Estimates, from a fitted model

For each compound: ML-estimated highest phonon frequency [wavenumbers]; ML-estimated bulk modulus [gigapascals]; ML-estimated ΔH_f [eV/atom]; ML-estimated melting point T_m [K]; ML-estimated Debye temperature θ_D [kelvins]
Sr2CrFeO5: 731 133 -2.61 1963 456
FeTe6P2: 371 23.6 -0.06 737 147
ordered GaTe2.25S0.75: 317 27.3 -0.38 858 191
GaSbF6: 628 19.9 -2.56 729 271
SnHfSe3: 221 30.7 -1.05 1346 181
CuS1.9Se0.1: 458 87 -0.19 972 361
F2: 1108 4.01 -0.22 78.0 157
Li2Mg(MoS4)2: 521 28.5 -0.91 956 260